Approximate values from a learned model for real and hypothetical materials.

When amorphous ZrO2 with a crystalline Bi overlayer is calculated with ML-r2SCAN (remark: a learned potential made the glass; this method failed a lab check), the WF_eff is 4.34 eV.

We ran ML-r2SCAN on BaSrYTaO6 (#4) and found that its electronic contribution to the dielectric constant is 4.17.

We ran ML-r²SCAN+rVV10 with HSE06 band edges on the TiN(100) (Fm-3m)/MoO3(100) (Pnma) contact (remark: this method failed a lab check) and found that its Ec − EF at the interface is 0.27 eV.

When the Al0.625Ga0.375As0.0625Sb0.9375/In0.125Al0.875Sb heterojunction, pseudomorphic on AlSb(001) is calculated with ML-HSE06 with spin–orbit coupling (remark: this method failed a lab check), the VBO (Al0.625Ga0.375As0.0625Sb0.9375 − In0.125Al0.875Sb) is 0.09 eV.